Calculated results with some random noise added

Q: What does approximate HSE06 give for a B–Zn defect pair (BSi–ZnSi) in diamond cubic Si?
A: The E_bind for B_Si⁻ + Zn_Si⁰ ⇌ (B_Si-Zn_Si)⁻ (isolated defects minus complex) is 0.66 eV.

Task: estimate the approximate HSE06 result for Sr on La's site next to interstitial H in hexagonal La2O3 in P-3m1.
Answer: E_bind for n-type limit, EF = Ec (isolated defects minus complex) -0.07 eV

Q: What does approximate HSE06 give for Ge on Al's site next to Ti on Al's site in alpha-Al2O3 in R-3c (remark: some electrons of Ge_Al(-3) may be the host's own)?
A: The E_bind for Ge_Al³⁻ + Ti_Al⁻ ⇌ (Ge_Al-Ti_Al)⁴⁻ (isolated defects minus complex) is -0.39 eV.

Task: estimate the approximate HSE06 result for a B–H defect pair (B_Si–Hᵢ) in beta-Si₃N₄.
Answer: E_bind for B_Si⁻ + Hᵢ⁺ ⇌ (B_Si-Hᵢ)⁰ (isolated defects minus complex) 1.63 eV

Task: estimate the approximate HSE06 result for a B–C defect pair (BN–CN) in hexagonal BN (remark: B_N(+1) may not be converged).
Answer: E_bind for B_N⁺ + C_N⁰ ⇌ (B_N-C_N)⁺ (isolated defects minus complex) 2.35 eV

Q: What does approximate HSE06 give for the Mg–vacancy pair (MgC–VC) in diamond (C)?
A: The E_bind for neutral pair from neutral constituents (isolated defects minus complex) is 8.94 eV.

Q: What does approximate HSE06 give for an O–vacancy defect pair (ON–VN) in wurtzite GaN?
A: The E_bind for neutral pair from neutral constituents (isolated defects minus complex) is 1.19 eV.

Task: estimate the approximate HSE06 result for a vacancy of Y next to interstitial H in cubic Y2O3 in Ia-3.
Answer: E_bind for n-type limit, EF = Ec (isolated defects minus complex) -1.25 eV

Q: What does approximate HSE06 give for a Hf–Hf defect pair (HfIn–HfIn) in monoclinic ZnGaInO₄ in P2/m (an ordered alloy)?
A: The E_bind for Hf_In⁺ + Hf_In⁺ ⇌ (Hf_In-Hf_In)²⁺ (isolated defects minus complex) is 0.01 eV.

Q: What does approximate HSE06 give for a Zr–vacancy defect pair (ZrSi–VO) in low quartz (SiO₂)?
A: The E_bind for n-type limit, EF = Ec (isolated defects minus complex) is 1.06 eV.

Task: estimate the approximate HSE06 result for N on O's site next to N on O's site in HfO2 in Pca21.
Answer: E_bind for N_O⁻ + N_O⁻ ⇌ (N_O-N_O)²⁻ (isolated defects minus complex) -0.23 eV

Task: estimate the approximate HSE06 result for a Cl–O defect pair (Cl_O–Oᵢ) in baddeleyite (ZrO₂).
Answer: E_bind for Cl_O⁺ + Oᵢ²⁻ ⇌ (Cl_O-Oᵢ)⁻ (isolated defects minus complex) 0.85 eV

Task: estimate the approximate HSE06 result for the S–vacancy pair (SGe–VGe) in diamond-cubic Ge.
Answer: E_bind for n-type limit, EF = Ec (isolated defects minus complex) 2.16 eV

Task: estimate the approximate HSE06 result for Te on As's site next to interstitial H in CuAu-I ordered InGaAs2 in P-4m2 (an ordered alloy) (remark: the host may rearrange around Te_As–H_i(0)).
Answer: E_bind for Te_As⁺ + Hᵢ⁺ + 2 e⁻ ⇌ (Te_As-Hᵢ)⁰ (isolated defects minus complex) 0.43 eV

Q: What does approximate HSE06 give for a Ge–Y defect pair (GeAl–YAl) in wurtzite AlN in P6₃mc (remark: the host may rearrange around Ge_Al–Y_Al(-2); some electrons of Ge_Al–Y_Al(-2) may be the host's own; a lower state of Ge_Al–Y_Al(-2) may be missing)?
A: The E_bind for n-type limit, EF = Ec (isolated defects minus complex) is 0.23 eV.

Q: What does approximate HSE06 give for a vacancy–H defect pair (Vac_As–Hᵢ) in cubic GaAs (remark: v_As–H_i can rearrange into a lower defect; v_As can rearrange into a lower defect)?
A: The E_bind for neutral pair from neutral constituents (isolated defects minus complex) is 3.37 eV.